Rough figures, taken from calculations and perturbed at random.

For the metastable (2−/−) double acceptor level above the valence band of a C dopant on an O site neighboring a C dopant on a Si site in α-quartz SiO₂ (remark: C_O–C_Si(-2) has rearranged away from the named sites), approximate r2SCAN yields about 5.34 eV.
For reference, the approximate HSE06 metastable (4−/3−) transition level above the valence band for Ca on La's site next to a vacancy of La in rhombohedral LaAlO3 (R-3c) (remark: Ca_La–v_La(-4) may not be converged) is about 1.19 eV.
System: an Y dopant on a Hf site neighboring a H interstitial in monoclinic ordered Hf₀.₅Zr₀.₅O₂ (Pc, long-range-ordered alloy); functional: approximate r2SCAN; metastable (−/0) acceptor level above the valence band: 4.50 eV.
For a C dopant on an O site neighboring a Zr dopant on a Hf site in monoclinic HfO₂ (P2₁/c), the metastable (0/+) donor level above the valence band at the approximate HSE06 level of theory is about 3.77 eV.
System: a F dopant on an O site neighboring an O self-interstitial in monoclinic ordered Hf₀.₅Zr₀.₅O₂ (Pc, long-range-ordered alloy) (remark: F_O–O_i(-1) has rearranged away from the named sites); functional: approximate r2SCAN; metastable (2−/−) double acceptor level above the valence band: 4.56 eV.
Property: metastable (+/2+) double donor level above the valence band; system: an Al dopant on a Zn site neighboring a Cl dopant on a Te site in ZnTe (zinc telluride) (remark: Al_Zn–Cl_Te can rearrange into a lower defect); approximate r2SCAN value: about 1.4 eV.
The table lists the approximate HSE06 metastable (0/+) donor level above the valence band for a B dopant on a C site neighboring a C self-interstitial in 4H-SiC (remark: B_C–C_i(+1) has rearranged away from the named sites) as 3.03 eV.
With the approximate r2SCAN functional, the metastable (6+/7+) transition level above the valence band for a C dopant on an O site neighboring a Nb dopant on a Zr site in monoclinic ZrO₂ (P2₁/c) (remark: C_O–Nb_Zr(+7) may not be converged) works out to about 1.65 eV.
For C on O's site next to Ge on Ga's site in beta-Ga2O3 (C2/m) (remark: C_O–Ge_Ga(+5) may not be converged; the host may rearrange around C_O–Ge_Ga(+5)), the approximate r2SCAN metastable (4+/5+) transition level above the valence band is 0.81 eV.
The approximate HSE06 metastable (0/+) donor level above the valence band for a Ge dopant on an Al site neighboring a Si dopant on an Al site in AlN (aluminum nitride) is about 3.5 eV.
In approximate r2SCAN, the metastable (3−/2−) triple acceptor level above the valence band associated with Ge on Zr's site next to Mg on Zr's site in monoclinic ZrO2 (P21/c) is 3.31 eV.
Within the approximate HSE06 approximation, the metastable (2−/−) double acceptor level above the valence band for N on O's site next to Sr on Zr's site in monoclinic ZrO2 (P21/c) takes the value 2.95 eV.
The approximate HSE06 value of the metastable (2−/−) double acceptor level above the valence band for a Zn dopant on an Al site neighboring a H interstitial in corundum (Al₂O₃) is about 4.92 eV.
The table lists the approximate HSE06 metastable (−/0) acceptor level above the valence band for C on N's site next to a vacancy of Ga in wurtzite GaN (P63mc) (remark: C_N–v_Ga(0) can rearrange into a lower defect; C_N–v_Ga can rearrange into a lower defect) as 3.17 eV.
